According to ML-r2SCAN, monoclinic Al2CaLi2MgN4 [P2_1] has an n-type DOS effective mass of 1.00 m_0.
At the ML-r2SCAN level, tetragonal SrScUO6 (strontium scandium uranium oxide) [I4mm] shows an n-type DOS effective mass of 40 m_0.
At the ML-r2SCAN level, PdF4 [Fdd2] shows an n-type DOS effective mass of 9.5 m_0.
According to ML-r2SCAN, Ca3KF7 [Cmcm] has an n-type DOS effective mass of 0.60 m_0.
At the ML-r²SCAN+U level, orthorhombic Li3NiO3 (lithium nickel oxide) [Pnnm] shows an n-type DOS effective mass of 11.3 m_0.
According to ML-r²SCAN+rVV10, Cs2ZnSnS4 [Fddd] has an n-type DOS effective mass of 0.41 m_0.
According to ML-r2SCAN, Ge2B2O5 [P1] has an n-type DOS effective mass of 1.88 m_0.
According to ML-r2SCAN, Mg15HgC8 [F-43m] has an n-type DOS effective mass of 0.49 m_0.
At the ML-r²SCAN+rVV10 level, monoclinic Br2Cl2Th [C2/m] shows an n-type DOS effective mass of 12.2 m_0.
According to ML-r²SCAN+rVV10, monoclinic C14H12Br2HgNb2O4 [C2/c] has an n-type DOS effective mass of 7.7 m_0.
At the ML-r2SCAN level, monoclinic AgCaGe4MoO13 [C2/c] shows an n-type DOS effective mass of 8.0 m_0.
At the ML-r²SCAN+rVV10 level, HfSnBr6 [P-31c] shows an n-type DOS effective mass of 14.0 m_0.